ML-r²SCAN gives the Ti-Nb-Sn-Ir compound Ti₁₅Nb₃Sn₂Ir₁₄ in P4/mmm a permittivity at 633 nm (ε1) of 5.8.